Estimated by a model fitted to DFT

cubic Ge(111)/orthorhombic AgCuS(100) by ML-predicted r2SCAN+rVV10 => work of separation 1.25 J/m^2
cubic YMg(100)/tetragonal Zr3Ge(100) by ML-predicted r2SCAN+rVV10 => work of separation 2.71 J/m^2
P63/mmc VP(10-10) on Pm-3m PbTiO3(100) by ML-predicted r2SCAN+rVV10 (remark: this method failed a lab check: work of separation) => work of separation 0.88 J/m^2
Pm-3m TbZn(110) on R-3m Sr3V2O8(0001) by ML-predicted r2SCAN+rVV10 (remark: this method failed a lab check: work of separation) => work of separation 1.17 J/m^2
tetragonal SrCu2O2(100)/hexagonal GaN(10-10) by ML-predicted r2SCAN+rVV10 => work of separation 1.66 J/m^2
I4/mcm SrS2(001) on P63/mmc YCuO2(11-22) by ML-predicted r2SCAN+rVV10 => work of separation 1.2 J/m^2
orthorhombic Pt2Ge3(001)/tetragonal Sn(100) by ML-predicted r2SCAN+rVV10 => work of separation 1.55 J/m^2
ferroelectric orthorhombic HfO2(210)/cubic ZnGa2O4(111) by ML-predicted r2SCAN+rVV10 => work of separation 2.31 J/m^2
cubic Nb3Pt(110)/rhombohedral ZnPtF6(01-12) by ML-predicted r2SCAN+rVV10 (remark: this method failed a lab check: work of separation) => work of separation 4.6 J/m^2
Pm-3m FeNi3(111) on Fm-3m VH2(111) by ML-predicted r2SCAN+rVV10 => work of separation 3.62 J/m^2
rock-salt MgO(100)/orthorhombic Ba2ZnAs2(010) by ML-predicted r2SCAN+rVV10 => work of separation 0.45 J/m^2
monoclinic Sc2Si2O7(010)/cubic CsH(110) by ML-predicted r2SCAN+rVV10 => work of separation 1.31 J/m^2
Fd-3m ZrW2(111) on P6/mmm YCo5(11-21) by ML-predicted r2SCAN+rVV10 => work of separation 4.8 J/m^2
fluorite CaF2(110)/cubic PbTiO3(110) by ML-predicted r2SCAN+rVV10 => work of separation 1.22 J/m^2
tetragonal Pd4S(100)/trigonal SnSe2(0001) by ML-predicted r2SCAN+rVV10 (remark: this method failed a lab check: work of separation) => work of separation 1.56 J/m^2
fcc Cu(111)/antifluorite K2S(111) by ML-predicted r2SCAN+rVV10 (remark: this method failed a lab check: work of separation) => work of separation 0.41 J/m^2
rock-salt CdO(100)/cubic MnS(100) by ML-predicted r2SCAN+rVV10 => work of separation 0.88 J/m^2
monoclinic TiO(20-1)/tetragonal Co2B(101) by ML-predicted r2SCAN+rVV10 => work of separation 3.48 J/m^2
tetragonal Hf3Ge2(110)/rhombohedral Ba3W2O9(01-12) by ML-predicted r2SCAN+rVV10 (remark: this method failed a lab check: work of separation) => work of separation 1.66 J/m^2
hexagonal SrAgP(10-14)/zinc-blende AlSb(100) by ML-predicted r2SCAN+rVV10 => work of separation 1.3 J/m^2
CuPd(110) on WO2(111) (tugarinovite structure) by ML-predicted r2SCAN+rVV10 (remark: this method has passed no lab check, and failed one on pairs that react) => work of separation 1.9 J/m^2
orthorhombic YGe(010)/cubic V3Sb(110) by ML-predicted r2SCAN+rVV10 => work of separation 3.44 J/m^2
tetragonal Mo5Si3(110)/hexagonal Ru(0001) by ML-predicted r2SCAN+rVV10 => work of separation 5.15 J/m^2
P4/nmm LaCuOSe(102) on P4/nmm AgLaOS(102) by ML-predicted r2SCAN+rVV10 => work of separation 1.59 J/m^2